Estimates for ideal, clean interfaces

trigonal TiSe2(0001)/cubic Nb3Pt(111) / estimated r2SCAN+rVV10 / work of separation: 2.6 J/m²
cubic CoAl(100)/cubic ZnSe(110) / estimated r2SCAN+rVV10 (remark: this method failed a lab check: work of separation) / work of separation: 2.6 J/m²
antifluorite K2S(110)/ferroelectric orthorhombic HfO2(100) / estimated r2SCAN+rVV10 / work of separation: 0.9 J/m²
tetragonal TeO2(110)/hexagonal PrBr3(10-10) / estimated r2SCAN+rVV10 / work of separation: 0.2 J/m²
cubic K2PtCl6(110)/rhombohedral NaHoS2(0001) / estimated r2SCAN+rVV10 / work of separation: 0.3 J/m²
P-3m1 Ti2O(0001) on Fm-3m Pt(110) / estimated r2SCAN+rVV10 / work of separation: 6.6 J/m²
tetragonal GeO2(100)/orthorhombic BaTiO3(100) / estimated r2SCAN+rVV10 / work of separation: 1 J/m²
orthorhombic Cu2SnTe3(010)/monoclinic HgCdO2(11-1) / estimated r2SCAN+rVV10 (remark: this method failed a lab check: work of separation) / work of separation: 0.5 J/m²
Pm-3m VIr3(100) on Fm-3m CaSe(100) / estimated r2SCAN+rVV10 (remark: this method failed a lab check: work of separation) / work of separation: 1.5 J/m²
cubic ZnSe(110)/half-Heusler NdPdBi(110) / estimated r2SCAN+rVV10 / work of separation: 0.9 J/m²
cubic BaSnO3(100)/orthorhombic SrZrO3(101) / estimated r2SCAN+rVV10 / work of separation: 3.1 J/m²
rhombohedral CuInO2(01-12)/cubic CdSe(110) / estimated r2SCAN+rVV10 / work of separation: 0.9 J/m²
P213 ZrOS(110) on F-43m BeTe(110) / estimated r2SCAN+rVV10 / work of separation: 1.1 J/m²
rhombohedral LiPb(11-20)/C49 ZrSi2(001) / estimated r2SCAN+rVV10 / work of separation: 1.3 J/m²
fcc Ag(111)/c-BN(111)B / estimated r2SCAN+rVV10 (remark: this method failed a lab check: work of separation) / work of separation: 1.1 J/m²
Pnma Ni3B(001) on Fm-3m HfN(100) / estimated r2SCAN+rVV10 / work of separation: 3.3 J/m²
cubic Ir(100)/hexagonal Co(10-10) / estimated r2SCAN+rVV10 / work of separation: 4.8 J/m²
P6422 TaSi2(0001) on Pm-3m BaSnO3(100) / estimated r2SCAN+rVV10 (remark: this method failed a lab check: work of separation) / work of separation: 2.1 J/m²
fcc Co(111)/cubic FeRh(110) / estimated r2SCAN+rVV10 / work of separation: 4.8 J/m²
Pm-3m ZrRh3(111) on Im-3m Ta(110) / estimated r2SCAN+rVV10 / work of separation: 5.2 J/m²
tetragonal Ti2N(111)/tetragonal CdSiAs2(110) / estimated r2SCAN+rVV10 (remark: this method failed a lab check: work of separation) / work of separation: 2.6 J/m²
tetragonal Zr2Ni(101)/rhombohedral Y2C(10-14) / estimated r2SCAN+rVV10 / work of separation: 2.3 J/m²
Fm-3m Ca(110) on P21/c LaTaO4(100) / estimated r2SCAN+rVV10 (remark: this method failed a lab check: work of separation) / work of separation: 1.5 J/m²
I4/mmm Ca4Bi2O(001) on P212121 Ag2SiO3(001) / estimated r2SCAN+rVV10 / work of separation: 1.8 J/m²
Pm-3n Cr3Si(110) on P6/mmm NbAu2(10-10) / estimated r2SCAN+rVV10 / work of separation: 5.3 J/m²
trigonal Zr5Te6(10-11)/β-ThCl4(101) / estimated r2SCAN+rVV10 (remark: this method failed a lab check: work of separation) / work of separation: 0.4 J/m²
tetragonal Sr2Nb5O9(001)/hexagonal Ta2GaC(0001) / estimated r2SCAN+rVV10 / work of separation: 2.1 J/m²
monoclinic Ta2Te3(20-1)/AlB2-type YSi2(10-11) / estimated r2SCAN+rVV10 / work of separation: 0.5 J/m²
hexagonal PtSn(10-11)/orthorhombic ThSe2(100) / estimated r2SCAN+rVV10 (remark: this method failed a lab check: work of separation) / work of separation: 1.2 J/m²
I4/m Ba2CaWO6(001) on I4/mmm Sr2ZnN2(001) / estimated r2SCAN+rVV10 / work of separation: 1.1 J/m²
α-Pa(110)/cubic BAs(110) / estimated r2SCAN+rVV10 (remark: this method failed a lab check: work of separation) / work of separation: 3.2 J/m²
orthorhombic TiSi(001)/η′-Cu6Sn5(001) / estimated r2SCAN+rVV10 / work of separation: 2.4 J/m²